Ir2Ni (space group No. 63), neutral vacant Ni site, Ni-rich / ML-DFT (r2SCAN) / formation energy of the unrelaxed defect: 1.56 eV
SrMg2Si3 (space group C2/m) / ML-DFT (r2SCAN) / E_coh with spin-orbit coupling: 3.44 eV per atom
AgZnGaSe3 (space group No. 29), 300 K / ML-r2SCAN+rVV10 / heat-capacity-weighted phonon–phonon linewidth in per cent of frequency: 3.35
ScIn3S6 (space group No. 163), 300 K / ML-r2SCAN+rVV10 / median group velocity v_g of the heat carriers: 2.28 km s⁻¹